Estimated by a model fitted to DFT

formula & functional & remark & work per unit area to separate the interface into two free surfaces [J/m2] \\
\hline
HfSiS(001) deposited on GaAsO4(01-12) & ML-estimated r2SCAN+rVV10 & this method failed a lab check: work of separation & 0.5 \\
Fm-3m TbN(100) on R-3m KBiS2(11-20) & ML-estimated r2SCAN+rVV10 & - & 0.7 \\